Estimated by a model fitted to DFT

crystal	symmetry	system	theory	result
monoclinic HfO2	P21/c	Y occupying one Hf site next to interstitial Na	ML-estimated HSE06	binding energy (positive if they attract) (Y_Hf(0) + Na_i(+1) → Y_Hf–Na_i(+1)) 0.14 eV
4H-SiC	P63mc	substitutional Be on the C site adjacent to Ti at a site normally held by Si	ML-estimated HSE06	charge-neutral pair binding energy 0.86 eV